README: all listed values are machine-learned estimates of what the stated method would give and should not be cited as calculations or measurements. Some random noise has been added.

Result for Ge containing an interstitial N atom attached to a vacancy with three P on neighbouring lattice sites, estimated HSE06 level, interstitial trapping energy (energy before capture minus energy after, neutral charge states throughout): 2.3 eV.
As for the Ag interstitial attached to the vacancy-dopant cluster MgV in diamond cubic Si (Fd-3m), the incremental binding energy (separate cluster and interstitial minus the combined complex, all neutral) with estimated HSE06 comes out at 3.1 eV.
With exchange and correlation described by estimated HSE06, the pair binding energy for neutral defects (positive = bound) for Be at a substitutional site next to a F interstitial defect in Si is 2.3 eV.
The predicted interstitial trapping energy for the N interstitial trapped by the C4V complex in silicon (remark: all defects neutral), using estimated HSE06, is about 1.52 eV.
The estimated HSE06 value of the pair binding energy for neutral defects (energy released on pairing) for the Fe–In complex (Fe_i–In_Ge) in Ge is 1.51 eV.
In estimated HSE06, the E_bind (neutral defects, positive if bound) associated with Li_i-V_Si in zinc-blende SiGe (No. 216, ordered alloy phase) is 1.6 eV.
The estimated HSE06 data give the incremental interstitial binding energy for the complex formed when interstitial Na joins a monovacancy with two B substituted in its first shell in diamond cubic Si (Fd-3m) (remark: all defects neutral) as about 3.72 eV.
Estimated cluster binding energy (isolated neutral vacancy and dopants minus the neutral cluster) for the dopant-decorated vacancy BiTe2V in Ge (estimated HSE06): 6.3 eV.
The estimated HSE06 value of the total complex binding energy (summed formation energies of the neutral constituents minus that of the neutral cluster) for a monovacancy with four N substituted in its first shell in diamond-cubic germanium is 7.15 eV.
In the case of the O_i defect attached to a complex of one vacancy and three Ge on adjoining lattice sites in diamond cubic Si (Fd-3m), the trapping energy (energy released when the neutral cluster binds one more neutral interstitial) from estimated HSE06 is 1.6 eV.
In this work, the total vacancy-dopant binding energy for a vacancy whose nearest neighbours include one Al and two S in Si (remark: all defects neutral) at the estimated HSE06 level is 6.64 eV.
The estimated HSE06 value of the association energy (positive if bound) for neutral defects for a pair made of a substitutional niobium atom and a substitutional lithium atom in diamond-cubic Ge (Fd3̄m, no. 227) is about 2.6 eV.
In this work, the Eb (neutral pair from neutral constituents, energy released on pairing) for the ruthenium-tantalum pair (Ru_Si–Ta_Si) in zinc-blende SiGe (an ordered alloy) at the estimated HSE06 level is 1.4 eV.
For the sodium-cobalt pair (Na$_\text{Si}$–Co$_\text{i}$) in zinc-blende SiGe (long-range-ordered alloy), the association energy for neutral defects (positive means attraction) at the estimated HSE06 level of theory is 2.0 eV.
